Surrogate-model predictions

At the ML-r²SCAN+rVV10 level, P63/mmc RhTe(10-10) on Fm-3m Rb2PtCl6(110) (remark: this method failed a lab check: work of separation) shows a W_sep of 0.2 J/m^2.

According to ML-r²SCAN+rVV10, CoSi2(110) on top of ZnGa2Se4(100) (remark: this method failed a lab check: work of separation) has a W_sep of 1.02 J/m^2.

According to ML-r²SCAN+rVV10, TiC(100) on top of BaSnF6(01-12) (remark: this method failed a lab check: work of separation) has a W_sep of 0.73 J/m^2.

According to ML-r²SCAN+rVV10, Al2O3(100) (β-gallia type) with a Cu3Au(111) overlayer (remark: this method failed a lab check: a work of adhesion's change between two substrates) has a W_sep of 0.61 J/m^2.

At the ML-r²SCAN+rVV10 level, Be(0001) on top of Sm2O2Te(102) (remark: this method failed a lab check: work of separation) shows a W_sep of 1.11 J/m^2.

According to ML-r²SCAN+rVV10, Ir(110) on top of Ni3Sn4(20-1) has a W_sep of 4.11 J/m^2.

At the ML-r²SCAN+rVV10 level, Ba3SnO(110) on top of TbNiSb(110) (remark: this method failed a lab check: work of separation) shows a W_sep of 1.13 J/m^2.

At the ML-r²SCAN+rVV10 level, R-3 Pd20Te7(11-20) on R-3m YOF(0001) (remark: this method failed a lab check: work of separation) shows a W_sep of 0.38 J/m^2.

According to ML-r²SCAN+rVV10, Cu3Ge(001) on top of TlBiS2(0001) (remark: this method failed a lab check: work of separation) has a W_sep of 0.56 J/m^2.

According to ML-r²SCAN+rVV10, Ba3As2O8(01-12) on top of LiBr(100) has a W_sep of 0.71 J/m^2.

At the ML-r²SCAN+rVV10 level, rock salt-type KCl(001) with a La(001) overlayer (remark: this method failed a lab check: a work of adhesion's change between two substrates) shows a W_sep of 0.37 J/m^2.

According to ML-r²SCAN+rVV10, RuO2(100) on top of Yb(111) has a W_sep of 4.13 J/m^2.

According to ML-r²SCAN+rVV10, Ni3Se2(11-20) on top of Ta(110) has a W_sep of 4.66 J/m^2.

According to ML-r²SCAN+rVV10, Co2Si(100) on top of LaMg(100) has a W_sep of 3.8 J/m^2.

According to ML-r²SCAN+rVV10, Gd2O3(110) on top of Sr3BiN(110) has a W_sep of 1.48 J/m^2.

According to ML-r²SCAN+rVV10, LiAlSi(110) on top of CaCl2(010) has a W_sep of 0.92 J/m^2.

According to ML-r²SCAN+rVV10, TiO2(001) (brookite type) with a Fe(110) overlayer (remark: this method failed a lab check: a work of adhesion's change between two substrates) has a W_sep of 2.01 J/m^2.

At the ML-r²SCAN+rVV10 level, Fm-3m ThGe(100) on Fm-3m LaSe(100) shows a W_sep of 1.93 J/m^2.

At the ML-r²SCAN+rVV10 level, SiTe2(0001) on top of SiO2(100) [P41212] (remark: this method failed a lab check: work of separation) shows a W_sep of 0.96 J/m^2.

At the ML-r²SCAN+rVV10 level, NaF(100) on top of SiO2(001) [I-42d] shows a W_sep of 1.38 J/m^2.

According to ML-r²SCAN+rVV10, Im-3m V(110) on Fddd TiSi2(010) has a W_sep of 3.95 J/m^2.

At the ML-r²SCAN+rVV10 level, ZnCO3(10-14) on top of MgF2(100) shows a W_sep of 0.7 J/m^2.

At the ML-r²SCAN+rVV10 level, Tm2O2S(01-11) on top of Ga4GeO8(001) shows a W_sep of 1.21 J/m^2.

At the ML-r²SCAN+rVV10 level, V3Si(100) on top of Au(110) shows a W_sep of 3.54 J/m^2.

According to ML-r²SCAN+rVV10, Li3N(10-10) on top of RbDyO2(10-14) has a W_sep of 1.18 J/m^2.

At the ML-r²SCAN+rVV10 level, Mg-terminated aluminium diboride-type MgB2(0001) with an Os(0001) overlayer (remark: this method has passed no lab check, and failed one on pairs that react) shows a W_sep of 3.61 J/m^2.

At the ML-r²SCAN+rVV10 level, TiSb2(101) on top of WB(112) shows a W_sep of 2.45 J/m^2.

At the ML-r²SCAN+rVV10 level, CdTe(110) on top of AgScO2(01-12) shows a W_sep of 0.64 J/m^2.

According to ML-r²SCAN+rVV10, zircon-type YPO4(100) with an Al(001) overlayer (remark: this method failed a lab check: a work of adhesion's change between two substrates) has a W_sep of 0.77 J/m^2.

According to ML-r²SCAN+rVV10, YbHg(111) on top of Fe2O3(0001) (remark: this method failed a lab check: work of separation) has a W_sep of 3.17 J/m^2.

According to ML-r²SCAN+rVV10, NdB3O6(10-1) on top of PdS2(001) has a W_sep of 0.37 J/m^2.

According to ML-r²SCAN+rVV10, orthorhombic perovskite-type LaGaO3(120) with a Be(0001) overlayer (remark: this method failed a lab check: a work of adhesion's change between two substrates) has a W_sep of 1.55 J/m^2.